a-(TiO2)0.802(Al2O3)0.198; ML-r2SCAN+rVV10 (remark: a learned potential made the glass); elastic modulus (E) 137 GPa
Nb2O22P6Pt (space group R-3); ML-r2SCAN+rVV10; B_0 57 GPa
Cu4I3Br (space group Pm); ML-r²SCAN; ε_∞ 5.6
Co host with Cr solute at T = 550 K; ML-r²SCAN; GB segregation free energy -0.2 eV
Ba2Mg3Pd4Sc (space group P-4m2); ML-r²SCAN; estimated E_g 0.0 eV
rock-salt HoAs (100) on top of orthorhombic LaFeO3 (100); ML-r2SCAN+rVV10 (remark: this method failed a lab check); interfacial work of separation 1.3 J/m2
Co3Cr4GdO12 (space group Im-3); ML-r²SCAN; estimated E_g 0.5 eV
As2ClNd5O10 (space group C2/m); ML-r²SCAN (remark: without LO-TO splitting); top zone-centre optical mode 759 cm-1
C2/m As2Te3(201) on I-42d CuInSe2(101); ML-r2SCAN+rVV10 with HSE06 band edges; valence band offset E_v(As2Te3) − E_v(CuInSe2) 0.1 eV
CdGd2RuSrY5 (11-22) (space group P31m); ML-r²SCAN; surface energy 0.9 J/m2
Fe7Ge5O18 (space group P1); ML-r2SCAN+U; effective mass of electrons 14 mₑ
a-(Y2O3)0.438(ZrO2)0.438(Nb2O5)0.125; ML-r2SCAN with HSE06's shift (remark: a learned potential made the glass; this method failed a lab check); estimated optical band gap E_g from the Tauc plot 4.6 eV
Nb6ScSn (201) (space group Pm-3); ML-r²SCAN; surface energy 2.0 J/m2
Mg2(OH)3Cl (space group Pnma), (001) surface, from the bulk band edges; ML-r²SCAN; valence band maximum below the vacuum level 7.0 eV
Ir2Mn3Na3 (100) (space group Fmm2); ML-RPBE; E_ads of CH3 (RPBE) 0.7 eV
AcHO (space group P4/nmm), H monovacancy (VH); ML-r2SCAN with HSE06 band edges (remark: further charges may be stable); (0/+) defect level above the top of the valence band 3.2 eV